A fitted model's guesses

## Sr₂Bi₂O₇ (Imma), Sn atom occupying a Bi lattice site (Sn(Bi))
ML-HSE06 hybrid DFT results
remark: further charges may be stable
(+/0) thermodynamic transition level above the valence band edge: 0.5 eV

## MnCo2As (Pbam), (201) surface
ML-r2SCAN meta-GGA results
ΔE_F* (r2SCAN): -1.0 eV

## Mn₂(S₂O₅)(SO₃) (P1̄), interstitial Mn (Mnᵢ), in the growth regime where the defect forms most readily
ML-r2SCAN with HSE06 band edges results
remark: further charges may be stable
defect formation enthalpy with the Fermi energy at midgap: 3.1 eV

## ML SnO contacted by Pd(100)
ML-r2SCAN+rVV10 results
unrelaxed work of adhesion: 2.5 J/m²

## GaSb/Al₀.₁₈₇₅In₀.₈₁₂₅As (substrate: InP(001))
ML-HSE06 + SOC results
remark: this method failed a lab check
Ev(first layer) - Ev(second layer): 0.9 eV

## NbFe₆Ge₆ (P6/mmm), paired Fe-on-Nb and Nb-on-Fe antisites, charge: 0
ML-r2SCAN meta-GGA results
defect formation energy E_form of a closely spaced antisite pair: 2.0 eV

## Al(111) deposited on BaO(110)
ML-r2SCAN+rVV10 with HSE06 band edges results
n-SBH: 0.1 eV

## a-Si₀.₇₃Al₀.₂₂La₀.₀₅O₁.₀₃₂N₀.₅₅₆
ML-r2SCAN meta-GGA results
remark: a learned potential made the glass
ΔE_form: -2.3 eV/atom